ML-DFT-r2SCAN gives CrRu3B2 (space group Fmm2) a mean interband ε2 from 800 to 2500 nm of 50.0.

ML-DFT-r2SCAN predicts that Gd7Al14In8Pt6W (space group P4/mmm) has a mean interband ε2 from 800 to 2500 nm of 34.2.

ML-DFT-r2SCAN gives monoclinic Rh₂Ga₅ (space group C2/c) a mean interband ε2 from 800 to 2500 nm of 30.4.

ML-DFT-r2SCAN gives cubic Mn₆IrIn (space group Pm-3) a mean interband ε2 from 800 to 2500 nm of 34.5.

ML-DFT-r2SCAN predicts that Y2MnRu3 (space group P63/mmc) has a mean interband ε2 from 800 to 2500 nm of 55.1.

ML-DFT-r2SCAN predicts that orthorhombic CuAu₃Ga₂ (space group Pmmn) has a mean interband ε2 from 800 to 2500 nm of 48.5.

ML-DFT-r2SCAN gives monoclinic MnFe₄Te₄ (space group C2) a mean interband ε2 from 800 to 2500 nm of 11.9.

ML-DFT-r2SCAN predicts that Mg5ZrBSb16 (space group Pmma) has a mean interband ε2 from 800 to 2500 nm of 41.3.